# A fitted model's guesses for materials that may not exist (not calculations)

## interface between Na (110) and ZnAl<sub>2</sub>O<sub>4</sub> (001) (spinel type)
ML-r2SCAN+rVV10 with HSE06 band edges results
Schottky barrier to the conduction band: 1.25 eV

## interface between AgMg (110) and ScPO<sub>4</sub> (100) (zircon type)
ML-r2SCAN+rVV10 with HSE06 band edges results
Schottky barrier to the conduction band: 1.44 eV